ML-r2SCAN gives crystalline NbAuN2 on amorphous Al2O3 with 2 O/nm² between them (remark: a learned potential made the glass) an unrelaxed W_sep of 2.51 J/m^2.
ML-r2SCAN predicts that V on amorphous SiO2 (remark: a learned potential made the glass) has an unrelaxed W_sep of 2.70 J/m^2.
ML-r2SCAN gives Pt₃In/a-SiO₂ (remark: a learned potential made the glass) an unrelaxed W_sep of 0.31 J/m^2.
ML-r2SCAN gives Pd₃Lu/a-Al₂O₃ (remark: a learned potential made the glass) an unrelaxed W_sep of 1.71 J/m^2.